Within ML-r2SCAN+U, SnNi4NbLi4O12 (space group C2/m) is found to have a mean electron effective mass of 1.87 m_e.
Within ML-r2SCAN+rVV10, La6Sc4Te9Pd4S10 (space group P-3c1) is found to have a mean electron effective mass of 1.03 m_e.
Within ML-r2SCAN+rVV10, BaNa2SbH (space group P4/mmm) is found to have a mean electron effective mass of 0.32 m_e.
ScRaNaSi2O7 (space group P21/m) was studied in ML-r²SCAN, where its mean electron effective mass equals 0.53 m_e.